Estimated by a model fitted to DFT

formula	method	work of separation (WoS) [J/m2]
R-3c GaF3(01-12) on R-3c LaAlO3(0001)	ML-estimated r2SCAN+rVV10	1.27
I4/mcm Pt3Ge(112) on Im-3m Mo(100)	ML-estimated r2SCAN+rVV10	4.66
hexagonal MnBi (10-10)/orthorhombic FeB (110) interface	ML-estimated r2SCAN+rVV10	2.42
tetragonal TaP (101)/cubic Cu (100) interface	ML-estimated r2SCAN+rVV10	3.19